# Surrogate-model predictions for known or invented materials

With ML-DFT (r2SCAN), we obtain for a film of V3Sc on ZrO2 (remark: a learned potential made the glass) an unrelaxed work of adhesion of 4.4 J m-2. Calculations on a film of crystalline Ir3W on Al2O3 with ML-DFT (r2SCAN) (remark: a learned potential made the glass) yield an unrelaxed work of adhesion of 2.0 J m-2. With ML-DFT (r2SCAN), we obtain for a film of SrRu on SiO2 (remark: a learned potential made the glass) an unrelaxed work of adhesion of 2.1 J m-2. With ML-DFT (r2SCAN), we obtain for a film of Al3Zn on SiO2 (remark: a learned potential made the glass) an unrelaxed work of adhesion of 0.8 J m-2. Calculations on a film of Mo3Re on SiO2 with ML-DFT (r2SCAN) (remark: a learned potential made the glass) yield an unrelaxed work of adhesion of 1.8 J m-2. With ML-DFT (r2SCAN), we obtain for a film of Y on ZrO2, with 2 O/nm² at the interface (remark: a learned potential made the glass) an unrelaxed work of adhesion of 5.0 J m-2. With ML-DFT (r2SCAN), we obtain for a film of Sn3Au on SiO2 (remark: a learned potential made the glass) an unrelaxed work of adhesion of 0.1 J m-2. Calculations on crystalline Hf3TiN4 on amorphous ZrO2 with ML-DFT (r2SCAN) (remark: a learned potential made the glass) yield an unrelaxed work of adhesion of 2.9 J m-2. Calculations on NbTi on amorphous ZrO2 with ML-DFT (r2SCAN) (remark: a learned potential made the glass) yield an unrelaxed work of adhesion of 4.2 J m-2. Calculations on a film of FeW on HfO2 with ML-DFT (r2SCAN) (remark: a learned potential made the glass) yield an unrelaxed work of adhesion of 2.9 J m-2. Calculations on a film of Zr3Cr on HfO2 with ML-DFT (r2SCAN) (remark: a learned potential made the glass) yield an unrelaxed work of adhesion of 3.7 J m-2. Calculations on a film of crystalline Hf3Nb on Al2O3 with ML-DFT (r2SCAN) (remark: a learned potential made the glass) yield an unrelaxed work of adhesion of 4.1 J m-2. With ML-DFT (r2SCAN), we obtain for Pt3V on amorphous Al2O3 (remark: a learned potential made the glass) an unrelaxed work of adhesion of 1.6 J m-2. Calculations on a film of crystalline NbScC2 on Al2O3, with 4.5 O/nm² at the interface with ML-DFT (r2SCAN) (remark: a learned potential made the glass) yield an unrelaxed work of adhesion of 2.7 J m-2. With ML-DFT (r2SCAN), we obtain for a film of Sc3Ni on Al2O3 (remark: a learned potential made the glass) an unrelaxed work of adhesion of 4.0 J m-2. With ML-DFT (r2SCAN), we obtain for a film of Ir3Ru on ZrO2 (remark: a learned potential made the glass) an unrelaxed work of adhesion of 2.0 J m-2.